# A fitted model's guesses (not simulated directly)

ML-r²SCAN shifted to the HSE06 gap run on Rb4Np3UO12 (Im-3m) finished: refractive index n (λ → ∞) = 2.09
ML-r²SCAN+rVV10 shifted to the HSE06 gap run on InOF (C2/m) finished: refractive index n (λ → ∞) = 1.76
ML-r²SCAN shifted to the HSE06 gap run on Ca2(BO3)I (P21/m) finished: refractive index n (λ → ∞) = 1.80
ML-r²SCAN shifted to the HSE06 gap run on Sc2SeO6 (P42/mnm) finished: refractive index n (λ → ∞) = 2.04
ML-r²SCAN shifted to the HSE06 gap run on Li2TiAg2GeF12 (P21/c) finished: refractive index n (λ → ∞) = 1.557
ML-r²SCAN+U+rVV10 shifted to the HSE06 gap run on VH2CoS3 (R-3) finished: refractive index n (λ → ∞) = 3.32
ML-r²SCAN+rVV10 shifted to the HSE06 gap run on scandium(III) telluride (C2/c) finished: refractive index n (λ → ∞) = 3.40
ML-r²SCAN shifted to the HSE06 gap run on cadmium metaborate (Fd-3m) finished: refractive index n (λ → ∞) = 1.79
ML-r²SCAN+rVV10 shifted to the HSE06 gap run on PuI2Cl2 (Cmmm) finished: refractive index n (λ → ∞) = 2.30
ML-r²SCAN+rVV10 shifted to the HSE06 gap run on Pb6GeF16 (R32) finished: refractive index n (λ → ∞) = 1.75
ML-r²SCAN shifted to the HSE06 gap run on ClCuGeF6 (C2) finished: refractive index n (λ → ∞) = 1.79
ML-r²SCAN+U+rVV10 shifted to the HSE06 gap run on VU2O9 (Cmc21) finished: refractive index n (λ → ∞) = 2.03
ML-r²SCAN shifted to the HSE06 gap with spin–orbit coupling run on lanthanum oxyselenide (I4/mmm) finished: refractive index n (λ → ∞) = 2.32
ML-r²SCAN shifted to the HSE06 gap run on YAgGeO4 (Imma) finished: refractive index n (λ → ∞) = 1.98
ML-r²SCAN+rVV10 shifted to the HSE06 gap run on Ca8Sc2Si2P4O9 (Cmce) finished: refractive index n (λ → ∞) = 2.35
ML-r²SCAN shifted to the HSE06 gap run on Lu3VO7 (C2/m) finished: refractive index n (λ → ∞) = 2.19
ML-r²SCAN shifted to the HSE06 gap run on NH4GeCl3 (R3) finished: refractive index n (λ → ∞) = 1.86
ML-r²SCAN+rVV10 shifted to the HSE06 gap run on C14H8Cl4K2O5 (C2/c) finished: refractive index n (λ → ∞) = 1.72
ML-r²SCAN+rVV10 shifted to the HSE06 gap run on C24H14Cl12N4O8Zn2 (P-1) finished: refractive index n (λ → ∞) = 1.78
ML-r²SCAN shifted to the HSE06 gap run on Cs3OsO4(OH)2 (P21/m) finished: refractive index n (λ → ∞) = 1.85
ML-r²SCAN shifted to the HSE06 gap run on ScTiTaO6 (P-31c) finished: refractive index n (λ → ∞) = 2.19
ML-r²SCAN+rVV10 shifted to the HSE06 gap run on Ga3Se4 (C2/c) finished: refractive index n (λ → ∞) = 2.68
ML-r²SCAN+rVV10 shifted to the HSE06 gap run on Rb2KGdCl6 (Fm-3m) finished: refractive index n (λ → ∞) = 1.555
ML-r²SCAN shifted to the HSE06 gap run on Rb2Cu4Y4S9 (C2/m) finished: refractive index n (λ → ∞) = 2.47